These calculated values have been blurred a little, so none is exact

| formula | symmetry | system | functional | remark | result |
|---|---|---|---|---|---|
| diamond-cubic C | Fd-3m | vacancy-mediated O diffusion on the C sublattice, singly negative, unpaired electrons: 3 | approximate HSE06 | The lowest form's or the saddle's largest moves, in the smaller cell and then in HSE06, add up to over 0.8 Å, so HSE06's value is less sure; If the spin changes on the way, to 1 unpaired electrons, the barrier in r2SCAN could be as low as 4.81 eV; If the spin changes on the way, to 1 unpaired electrons, the barrier in HSE06 could be as low as 5.16 eV | 3D migration energy barrier Em 5.33 eV |
| bixbyite In2O3 | Ia-3 | C on O's site next to interstitial F | approximate HSE06 | C_O–F_i(+2) can rearrange into a lower defect; F_i can rearrange into a lower defect | binding energy of the complex (neutral pair from neutral constituents, energy cost of separating the pair) 2.3 eV |